Estimated by a model fitted to DFT

P-43m Cu3TaTe4(110) on Fm-3m Rb2O(110) by ML-estimated r2SCAN+rVV10 -> work of separation 0.8 J/m²
film of hexagonal La (0001) on tetragonal VNi₃ (101) by ML-estimated r2SCAN+rVV10 -> work of separation 3.8 J/m²
Cd(0001) on Sn-ended Ti2SnC(0001) (211 MAX structure) by ML-estimated r2SCAN+rVV10 (remark: this method has passed no lab check, and failed one on pairs that react) -> work of separation 1.2 J/m²
film of cubic Ta (100) on cubic Co₂FeAl (111) by ML-estimated r2SCAN+rVV10 -> work of separation 5.5 J/m²
Fd-3m PrPt2(110) on Fm-3m Rh(100) by ML-estimated r2SCAN+rVV10 -> work of separation 4.2 J/m²
P63/mmc Co(0001) on Fm-3m ScS(100) by ML-estimated r2SCAN+rVV10 -> work of separation 2 J/m²
film of tetragonal Sr₂ZnN₂ (001) on tetragonal ZnGeP₂ (100) by ML-estimated r2SCAN+rVV10 -> work of separation 1.4 J/m²
film of orthorhombic Cr₃C (010) on monoclinic Te₂O₅ (001) by ML-estimated r2SCAN+rVV10 (remark: this method failed a lab check: work of separation) -> work of separation 4 J/m²
film of monoclinic Cu₆Sn₅ (100) on cubic RbBr (100) by ML-estimated r2SCAN+rVV10 (remark: this method failed a lab check: work of separation) -> work of separation 0.3 J/m²
film of tetragonal Mo₂N (101) on cubic LuRh₂ (110) by ML-estimated r2SCAN+rVV10 -> work of separation 4.7 J/m²
film of tetragonal CdAs₂ (100) on hexagonal BaAgP (0001) by ML-estimated r2SCAN+rVV10 -> work of separation 1.8 J/m²
film of orthorhombic BaPd (010) on rhombohedral Ba₂PCl (10-14) by ML-estimated r2SCAN+rVV10 (remark: this method failed a lab check: work of separation) -> work of separation 0.8 J/m²